According to ML-r2SCAN+rVV10, GaP3N6 (Pna21) has a CBM effective mass of 1.0 m_0.